Estimated by a model fitted to DFT

Compound; Method; Remark; Interfacial work of separation [J/m2]
Pm-3m HoMg(110) on Fd-3m LaRu2(110); ML-predicted r²SCAN+rVV10; -; 3.15
orthorhombic Pd₃Te₂(110) on orthorhombic Ca₂Sn(001); ML-predicted r²SCAN+rVV10; this method failed a lab check: work of separation; 1.81
tetragonal W₅Si₃(110) on cubic NaF(100); ML-predicted r²SCAN+rVV10; this method failed a lab check: work of separation; 0.51
NaCl-type HoAs(100) on tetragonal GeO₂(100); ML-predicted r²SCAN+rVV10; this method failed a lab check: work of separation; 0.88
L12 NbRh₃(100) on hexagonal Tc(10-10); ML-predicted r²SCAN+rVV10; -; 5.33
B2 ErMg(111) on CsCl-type HoHg(111); ML-predicted r²SCAN+rVV10; -; 2.88
Cmcm MgTi2O5(110) on Cmc21 Zn2PN3(100); ML-predicted r²SCAN+rVV10; -; 1.42
hexagonal Pt₂B(0001) on B2 ErMg(111); ML-predicted r²SCAN+rVV10; -; 3.94
orthorhombic V₆Si₅(010) on hexagonal AgCoO₂(0001); ML-predicted r²SCAN+rVV10; this method failed a lab check: work of separation; 2.52
hexagonal LaGa₂(0001) on tetragonal La₂Pd₂O₅(110); ML-predicted r²SCAN+rVV10; this method failed a lab check: work of separation; 3.4
monoclinic CoGe(001) on orthorhombic SrHfO₃(010); ML-predicted r²SCAN+rVV10; this method failed a lab check: work of separation; 1.78
cubic LaSe(100) on hexagonal Pt₂B(0001); ML-predicted r²SCAN+rVV10; -; 2.69
Ce(001) on Al-ended V2AlC(0001) (211 MAX structure); ML-predicted r²SCAN+rVV10; this method has passed no lab check, and failed one on pairs that react; 2.6
tetragonal Sn(110) on α-BaCu₂S₂(001); ML-predicted r²SCAN+rVV10; this method failed a lab check: work of separation; 1.22
hexagonal TaSi₂(0001) on hexagonal WSe₂(0001); ML-predicted r²SCAN+rVV10; this method failed a lab check: work of separation; 0.62
orthorhombic SrSn(010) on α-Al(100); ML-predicted r²SCAN+rVV10; -; 0.97